For Zr0.98Ta0.02C0.94, the room-temperature ML-estimated isotropic shear modulus is 176 GPa.
For MgCl2O6, the room-temperature ML-estimated isotropic shear modulus is 11.5 GPa.